Estimates for ideal, clean interfaces

| crystal | theory | remark | work of separation [J/m2] |
|---|---|---|---|
| Na(100) [Im3̄m] on a KTbS₂(101̄4) [R3̄m] substrate | estimated r2SCAN+rVV10 | this method failed a lab check: work of separation | 0.6 |
| Pb(111) in contact with VSi₂(0001) (C40 structure) | estimated r2SCAN+rVV10 | this method has passed no lab check, and failed one on pairs that react | 1.4 |
| SrGa₄(101) [I4/mmm] on a Nb₂B₃(010) [Cmcm] substrate | estimated r2SCAN+rVV10 | - | 3.1 |
| CuS₂(100) [Pa3̄] on a FeP₂(101) [Pnnm] substrate | estimated r2SCAN+rVV10 | this method failed a lab check: work of separation | 1.8 |
| Rh(100) [Fm3̄m] on a TbAsO₄(110) [I4₁/amd] substrate | estimated r2SCAN+rVV10 | this method failed a lab check: work of separation | 1.3 |
| Fm-3m PrH2(111) on I41/a CaWO4(101) | estimated r2SCAN+rVV10 | this method failed a lab check: work of separation | 0.7 |
| LaMg(100) [Pm3̄m] on a SrZrO₃(010) [Pnma] substrate | estimated r2SCAN+rVV10 | this method failed a lab check: work of separation | 2.3 |
| TbZn(111) [Pm3̄m] on a CaCd₂P₂(0001) [P3̄m1] substrate | estimated r2SCAN+rVV10 | this method failed a lab check: work of separation | 1.8 |
| Pm-3m NdZn(100) on Pm-3m CsPbCl3(100) | estimated r2SCAN+rVV10 | this method failed a lab check: work of separation | 1.6 |
| Co(110) [Fm3̄m] on a HfRu(110) [Pm3̄m] substrate | estimated r2SCAN+rVV10 | - | 4 |
| Cu₂SnTe₃(010) [Imm2] on a Na₃PaF₈(110) [I4/mmm] substrate | estimated r2SCAN+rVV10 | this method failed a lab check: work of separation | 0.2 |
| Hf₂Ge(101) [I4/mcm] on a BaCu₂S₂(100) [Pnma] substrate | estimated r2SCAN+rVV10 | this method failed a lab check: work of separation | 2.8 |